Surrogate-model predictions

ML-predicted hybrid DFT (HSE06) run on 4H-SiC (P63mc), Al on Si's site next to Al on Si's site (remark: shallow levels aren't counted) finished: transition level above valence band (0/-1) = 0.25 eV
ML-hybrid DFT (HSE06) run on α-aluminium oxide (R-3c), complex formed by Al-site Sb and Al-site Be (SbAl–BeAl) (remark: shallow levels aren't counted) finished: transition level above valence band (-1/-3) = 7.33 eV
ML-hybrid DFT (HSE06) run on GaN (gallium(III) nitride), complex formed by Ga-site La and Ga-site In (LaGa–InGa) (remark: shallow levels aren't counted) finished: transition level above valence band (+1/0) = 0.21 eV
surrogate hybrid DFT (HSE06) run on wurtzite AlN (P63mc), Ca on Al's site next to interstitial vanadium (V, which isn't a vacancy) (remark: shallow levels aren't counted) finished: transition level above valence band (+2/+1) = 2.19 eV